Machine-learning estimates, not calculations

| compound | symmetry | system | method | remark | result |
|---|---|---|---|---|---|
| orthorhombic hafnium dioxide | Pca21 | (Mn_Hf + C_O) complex | estimated hybrid DFT (HSE06) | shallow levels aren't counted | transition level above valence band (+2/+1) 3.02 eV |
| sapphire (aluminium oxide) | - | (K_i + N_O) complex | ML-predicted hybrid DFT (HSE06) | - | binding energy (positive if they attract) (N_O(0) + K_i(+1) → N_O–K_i(+1)) 0.2 eV |